Machine-learning estimates for known or invented materials:

| Compound | Space group | Method | Intensity reflection coefficient at 550 nm [%] |
|---|---|---|---|
| Sc2MgGe3 | Cm | ML-r²SCAN | 53.7 |
| Zr11NbCo2Bi2C3 | P3m1, No. 156 | ML-r²SCAN | 49.2 |
| Y2NiAu3 | Pmm2, No. 25 | ML-r²SCAN | 53.7 |
| BeAlZn2Ga2Ni2Pd8 | R-3m | ML-r²SCAN | 57.2 |
| Ta2Ni3Mg | P63/mmc | ML-r²SCAN | 58.8 |
| ZrIr3Al2 | P4/mmm | ML-r²SCAN | 48.5 |
| Mg2SbN | R-3m, No. 166 | ML-r²SCAN | 50.2 |
| Mg4Ta3Ru12 | Pm-3, No. 200 | ML-r²SCAN | 62.5 |